To the reader: each result here is what a machine-learned model estimates the named functional would give, not a calculation or measurement. Some random noise has been added.

For S at an interstitial site sitting between the BaGe film and the Si(001) surface (remark: an idealized interface), the ML-predicted r2SCAN segregation energy (final minus initial energy as the dopant leaves the semiconductor interior for the best interface site) is about -4.6 eV.
The short answer is that the ML-predicted r2SCAN solute segregation energy (energy with the dopant at its preferred interface site less that with it in the semiconductor) for Y3Si5 (AlB2 type with ordered vacancies) on SiGe(001) with an extra Ni atom between lattice sites at the interface (remark: an idealized interface) is -1.21 eV.
With exchange and correlation described by ML-predicted r2SCAN, the bulk-to-interface segregation energy for Bi at a site normally held by Si where YPb2 meets Si(001) (remark: an idealized interface) is about -1.2 eV.
What does ML-predicted r2SCAN give for the interfacial dopant segregation energy of an extra Sc atom between lattice sites at the V3Ir/Si(001) interface (remark: an idealized interface)? -3.0 eV.
The value we adopt for the ML-predicted r2SCAN segregation energy (final minus initial energy as the dopant leaves the semiconductor interior for the best interface site) of the H interstitial at the interface of C49-TiSi2 on Ge(001) (remark: an idealized interface) is about -1.4 eV.
